Machine-learning estimates for known or invented materials (not calculations)

[ML-r²SCAN+rVV10 with HSE06 band edges] Pnma SnS(100) on I4/mmm Ca4Sb2O(001): valence band lineup (SnS measured from Ca4Sb2O) = -0.62 eV
[ML-r²SCAN+rVV10] TaN-ended Ta2N(11−21) (ε-Fe2N structure) covered by Rh(111) (remark: this method failed a lab check): interface separation energy = 5.09 J/m^2
[ML-DFT-r2SCAN] ordered Sr2Mg0.5Zn0.5PN in P21/m, No. 11, temperature: 300: lattice contribution to the thermal conductivity at room temperature (directional average, single isotope per element, r2SCAN + BTE) = 3.4 W m-1 K-1
[ML-r²SCAN with HSE06's shift] amorphous Ge0.49Te0.19Se0.32 (remark: a learned potential made the glass; this method failed a lab check): predicted optical gap E_opt from Tauc extrapolation = 0.60 eV
[ML-r²SCAN with HSE06 band edges] Ga2O3 in Pbcn, No. 60, Cr on the Ga site, in the growth that favours it most (remark: further charges may be stable): formation energy with the Fermi level at midgap = 0.26 eV
[ML-RPBE] Hf3Sn2B3 in P1, No. 1, (001) facet: OH adsorption energy (RPBE) = 0.19 eV
[ML-HSE06 + spin-orbit coupling] In0.1875Al0.8125As/GaP0.5Sb0.5 heterostructure grown on In0.25Ga0.75As(001) (remark: this method failed a lab check): valence band lineup (In0.1875Al0.8125As measured from GaP0.5Sb0.5) = -0.74 eV
[ML-r²SCAN+rVV10] Pnma SrH2(100) on P63/mmc Cr2AlC(10-10), fit 3 (remark: this method failed a lab check): work of separation per unit area = 1.24 J/m^2
[ML-r²SCAN+rVV10] AlSbB2O6 in C2/c, No. 15, (11-1) facet: surface energy σ = 0.58 J/m^2
[ML-r²SCAN+rVV10] MoO2(100) (tugarinovite structure) covered by Sb(0001) (remark: this method failed a lab check): interface separation energy = 0.50 J/m^2
[ML-DFT-r2SCAN] ZrMoN2 in Pmmn, No. 59, (001) facet: r²SCAN ΔE_ads(F) = -1.96 eV
[ML-r²SCAN with HSE06's shift] amorphous Zr0.68Te0.14W0.1Ba0.08O2.02 (remark: a learned potential made the glass; this method failed a lab check): predicted optical gap E_opt from Tauc extrapolation = 4.16 eV